amorphous Cr41Y37Si22 oxide by an ML model of a learned potential => mass density (ρ) 4.04 g/cm³
La (111)/NaF (001) interface by ML-r²SCAN+rVV10 (remark: this method failed a lab check) => interface separation energy 0.45 J m-2
Sr3Li6Ti3Si2S16 (P21, monoclinic) by ML-DFT-r2SCAN => static relative permittivity 12.4
Rb9Na2AgO6 (Pnnm, orthorhombic) by ML-r²SCAN+rVV10 => CBM effective mass 0.54 m₀
YTi2Nb4Si3Ru2 (Cmcm, orthorhombic) by ML-DFT-r2SCAN => plasma frequency 2.55 eV
phase III KNO3 (11-20)/rhombohedral ZnSnF6 (01-12) stack by ML-r²SCAN+rVV10 (remark: this method failed a lab check) => work of separation per unit area 0.54 J m-2
SrCa2GeS4 (P3m1, trigonal) by ML-DFT-r2SCAN => E_form -1.89 eV atom⁻¹
Ti3IrC4 (100) surface (C2/m, monoclinic) by an ML model of the study of adsorption in HSE06+D4 (starting from r²SCAN's structures) => ΔE_S* (HSE06+D4) -1.26 eV
R-3m Ca2Pt3O8(0001) on Pm-3m SrTiO3(100) by ML-r²SCAN+rVV10 (remark: this method failed a lab check) => work of separation per unit area 1.32 J m-2
NbW2C2 (R-3m, rhombohedral) by ML-DFT-r2SCAN => estimated energy band gap 0.00 eV
MoAsP (P-62m, hexagonal) by ML-DFT-r2SCAN => E_form -0.41 eV atom⁻¹
FeNiPt2 (111) surface (I-4m2, tetragonal) by ML-DFT-r2SCAN => work function φ 4.75 eV